Estimates for ideal, clean interfaces

| crystal | functional | remark | result |
|---|---|---|---|
| magnesium diboride (0001) [P6/mmm]/zinc selenide (110) [F-43m] junction | estimated r²SCAN+rVV10 | this method failed a lab check: work of separation | work of separation per unit area 1.18 J/m² |
| Co2FeAl(111) [Fm-3m]/calcium(111) [Fm-3m] junction | estimated r²SCAN+rVV10 | - | work of separation per unit area 3.11 J/m² |
| Mn5Si3-type pentatitanium trisilicide (10−10)/rhodium(111) interface | estimated r²SCAN+rVV10 | this method has passed no lab check, and failed one on pairs that react | interface separation energy 5.73 J/m² |
| NdGa2(10-12) [P6/mmm]/SrAgP(10-10) [P6_3/mmc] junction | estimated r²SCAN+rVV10 | this method failed a lab check: work of separation | work of separation per unit area 1.74 J/m² |
| vanadium nitride (100) [Fm-3m]/zirconium dodecaboride (110) [Fm-3m] junction | estimated r²SCAN+rVV10 | - | work of separation per unit area 2.38 J/m² |
| PtCoO2(0001) [R-3m]/silver gallium telluride (101) [I-42d] junction | estimated r²SCAN+rVV10 | this method failed a lab check: work of separation | work of separation per unit area 3.17 J/m² |
| Re(0001) on V-ended V3Si(111) (A15 structure) | estimated r²SCAN+rVV10 | this method has passed no lab check, and failed one on pairs that react | interface separation energy 5.16 J/m² |
| potassium sulfide (111) [Fm-3m]/ruthenium diarsenide (010) [Pnnm] junction | estimated r²SCAN+rVV10 | - | work of separation per unit area 0.3 J/m² |
| gadolinium orthogallate (100) [Pnma]/copper(I) iodide (110) [F-43m] junction | estimated r²SCAN+rVV10 | - | work of separation per unit area 0.3 J/m² |
| scandium diboride (11-20) [P6/mmm]/hafnium oxide (100) [Pca2_1] junction | estimated r²SCAN+rVV10 | this method failed a lab check: work of separation | work of separation per unit area 2 J/m² |
| yttrium phosphide (100) [Fm-3m]/SrPd5(0001) [P6/mmm] junction | estimated r²SCAN+rVV10 | - | work of separation per unit area 2.53 J/m² |
| nickel(111) [Fm-3m]/TiTc(100) [Pm-3m] junction | estimated r²SCAN+rVV10 | - | work of separation per unit area 4.59 J/m² |
| vanadium nitride (100) [Fm-3m]/tantalum carbide (100) [Fm-3m] junction | estimated r²SCAN+rVV10 | - | work of separation per unit area 1.53 J/m² |
| neodymium monotelluride (100) [Fm-3m]/dicobalt silicide (001) [Pnma] junction | estimated r²SCAN+rVV10 | - | work of separation per unit area 2.12 J/m² |
| Zn(0001) on MoSi-ended Mo3Si(001) (A15 structure) | estimated r²SCAN+rVV10 | this method has passed no lab check, and failed one on pairs that react | interface separation energy 2.53 J/m² |
| niobium monoxide (100) [Pm-3m]/barium hydride chloride (001) [P4/nmm] junction | estimated r²SCAN+rVV10 | this method failed a lab check: work of separation | work of separation per unit area 1.06 J/m² |
| I4/mmm In(110) on Pm-3m TaIr3(111) | estimated r²SCAN+rVV10 | - | work of separation per unit area 2.95 J/m² |
| Zr5Te4(110) [I4/m]/InGaSb2(100) [P-4m2] [zincblende (110)] junction | estimated r²SCAN+rVV10 | this method failed a lab check: work of separation | work of separation per unit area 0.7 J/m² |
| tantalum disulfide (0001) [P6_3/mmc]/lithium(110) [Im-3m] junction | estimated r²SCAN+rVV10 | - | work of separation per unit area 2.6 J/m² |
| YAg(110) [Pm-3m]/CuMnAs(001) [P4/nmm] junction | estimated r²SCAN+rVV10 | - | work of separation per unit area 2.95 J/m² |
| Zr2InN(0001) [P6_3/mmc]/silicon disulfide (010) [Ibam] junction | estimated r²SCAN+rVV10 | this method failed a lab check: work of separation | work of separation per unit area 2.25 J/m² |
| iridium(110) [Fm-3m]/gadolinium aluminate (100) [Pnma] junction | estimated r²SCAN+rVV10 | this method failed a lab check: work of separation | work of separation per unit area 2.39 J/m² |
| copper(100) [Fm-3m]/magnesium ditelluride (100) [Pa-3] junction | estimated r²SCAN+rVV10 | this method failed a lab check: work of separation | work of separation per unit area 1.19 J/m² |
| Fm-3m LuS(100) on Pbam Ru5Si3(010) | estimated r²SCAN+rVV10 | - | work of separation per unit area 2.49 J/m² |
| Cmcm CaAg(001) on P63mc GaN(10-10) | estimated r²SCAN+rVV10 | this method failed a lab check: work of separation | work of separation per unit area 2.01 J/m² |
| pentatitanium trisilicide (0001) [P6_3/mcm]/carbon(111) [Fd-3m] junction | estimated r²SCAN+rVV10 | this method failed a lab check: work of separation | work of separation per unit area 5.06 J/m² |
| strontium fluoride (110) [Fm-3m]/cadmium telluride (110) [F-43m] junction | estimated r²SCAN+rVV10 | - | work of separation per unit area 0.25 J/m² |
| MgCu2(111) [Fd-3m]/tantalum nitride (11-20) [P-6m2] junction | estimated r²SCAN+rVV10 | - | work of separation per unit area 3.04 J/m² |
| Nb21S8(100) [I4/m]/nickel(II) sulfide (11-20) [R3m] junction | estimated r²SCAN+rVV10 | - | work of separation per unit area 2.63 J/m² |
| YZn(111) [Pm-3m]/rhodium(100) [Fm-3m] junction | estimated r²SCAN+rVV10 | - | work of separation per unit area 4.39 J/m² |
| Pd3B(010) [Pnma]/silica(10-10) [P3_221] junction | estimated r²SCAN+rVV10 | this method failed a lab check: work of separation | work of separation per unit area 2.09 J/m² |
| rock salt-type magnesium oxide (110)/yttrium(0001) interface | estimated r²SCAN+rVV10 | this method failed a lab check: a work of adhesion's change between two substrates | interface separation energy 2.32 J/m² |